Surrogate-model predictions

Compound & Method & Remark & Result \\
\hline
tetragonal Sn (100) grown on hexagonal La$_{10}$Si$_8$O$_3$ (10-10) & ML-estimated r²SCAN+rVV10 & - & work of separation (WoS) 1.62 J/m^2 \\
trigonal PdTe$_2$ (0001) grown on orthorhombic V$_2$MoO$_8$ (010) & ML-estimated r²SCAN+rVV10 & this method failed a lab check: work of separation & work of separation (WoS) 0.45 J/m^2 \\
Fm-3m Au(110) on I-42d AgAlS2(101) & ML-estimated r²SCAN+rVV10 & this method failed a lab check: work of separation & work of separation (WoS) 1.17 J/m^2 \\
trigonal SrMg$_2$Sb$_2$ (0001) grown on cubic SrCl$_2$ (111) & ML-estimated r²SCAN+rVV10 & - & work of separation (WoS) 0.67 J/m^2 \\
orthorhombic Sr$_3$P$_4$ (010) grown on triclinic CaGe$_2$O$_5$ (10-1) & ML-estimated r²SCAN+rVV10 & - & work of separation (WoS) 1.31 J/m^2 \\
monoclinic CoGe (001) grown on orthorhombic BaB$_2$Se$_6$ (001) & ML-estimated r²SCAN+rVV10 & this method failed a lab check: work of separation & work of separation (WoS) 1.24 J/m^2 \\
cubic Ca$_3$SnO (100) grown on orthorhombic NdBO$_3$ (101) & ML-estimated r²SCAN+rVV10 & - & work of separation (WoS) 1.23 J/m^2 \\
cubic PbTe (110) grown on orthorhombic In$_4$Te$_3$ (010) & ML-estimated r²SCAN+rVV10 & - & work of separation (WoS) 0.43 J/m^2 \\
orthorhombic Cr$_3$C$_2$ (001) grown on cubic NdCd (110) & ML-estimated r²SCAN+rVV10 & - & work of separation (WoS) 3.21 J/m^2 \\
Cmc21 MoP2(010) on C2/m Ca3V2O8(201) & ML-estimated r²SCAN+rVV10 & this method failed a lab check: work of separation & work of separation (WoS) 0.57 J/m^2 \\
hexagonal CdSe (0001)A grown on rhombohedral SnSb$_2$Te$_4$ (0001) & ML-estimated r²SCAN+rVV10 & - & work of separation (WoS) 0.21 J/m^2 \\
P4/mbm Nb3Si2(100) on I4/mmm Ba2ZnN2(101) & ML-estimated r²SCAN+rVV10 & this method failed a lab check: work of separation & work of separation (WoS) 2.62 J/m^2 \\
W (111) (Im-3m) grown on cubic Na$_2$O (110) & ML-estimated r²SCAN+rVV10 & this method failed a lab check: work of separation & work of separation (WoS) 2.51 J/m^2 \\
rhombohedral Y$_2$C (0001) grown on triclinic CaGe$_2$O$_5$ (100) & ML-estimated r²SCAN+rVV10 & this method failed a lab check: work of separation & work of separation (WoS) 3.23 J/m^2 \\
Ce(001) on TiSi2(111) (C49 structure) & ML-estimated r²SCAN+rVV10 & this method has passed no lab check, and failed one on pairs that react & interfacial cleavage energy 3.01 J/m^2 \\
P-3m1 Ni2In3(0001) on Pm-3n V3Ge(111) & ML-estimated r²SCAN+rVV10 & - & work of separation (WoS) 2.91 J/m^2 \\
tetragonal ZrAl$_3$ (001) grown on tetragonal CaGeN$_2$ (001) & ML-estimated r²SCAN+rVV10 & this method failed a lab check: work of separation & work of separation (WoS) 2.57 J/m^2 \\
cubic Th (100) grown on tetragonal HfSiS (001) & ML-estimated r²SCAN+rVV10 & - & work of separation (WoS) 1.97 J/m^2 \\
Pnnm RuP2(010) on P63/mmc CuAlO2(11-20) & ML-estimated r²SCAN+rVV10 & - & work of separation (WoS) 1.04 J/m^2 \\
monoclinic TaSb$_2$ (001) grown on tetragonal CoPt (101) & ML-estimated r²SCAN+rVV10 & - & work of separation (WoS) 3.64 J/m^2 \\
hexagonal LaGa$_2$ (10-12) grown on cubic CoSi (100) & ML-estimated r²SCAN+rVV10 & - & work of separation (WoS) 2.66 J/m^2 \\
P-3m1 SiTe2(10-10) on Fm-3m Ir2P(111) & ML-estimated r²SCAN+rVV10 & - & work of separation (WoS) 2.38 J/m^2 \\
ZnF$_2$ (110)–Pt$_3$Sn (111) interface & ML-estimated r²SCAN+rVV10 & this method failed a lab check: a work of adhesion's change between two substrates & interfacial cleavage energy 0.77 J/m^2 \\
TiSi$_2$ (001) (Cmcm) grown on cubic YZn (110) & ML-estimated r²SCAN+rVV10 & - & work of separation (WoS) 2.73 J/m^2 \\